ML-r²SCAN predicts that a (110) slab of cobalt nickel copper boride (Co6NiCuB4) (Pm) has a surface energy σ of 2.68 J/m^2. ML-HSE gives a-Si0.55Mg0.33La0.12OxNy (N/(N+O) = 0.2) (remark: a learned potential made the glass) an estimated band gap including tail states of 4.52 eV.